Calculated results with some random noise added

monoclinic HfO2, nearest-neighbor pair of sulfur replacing an oxygen atom and a La_Hf substitution | approximate HSE06 (remark: the host may rearrange around La_Hf–S_O(+7); La_Hf–S_O(+7) may not be converged; the host may rearrange around La_Hf(+2); S_O(+8) may not be converged; a level of La_Hf–S_O may be missing) | Fermi-level-dependent binding energy at the host's own trapped hole's level -0.07 eV